Neural-network predictions for known or invented materials:

With ML-r²SCAN+rVV10, we obtain for BiI2LaS2 (space group #12) a predicted bandgap of 2.40 eV.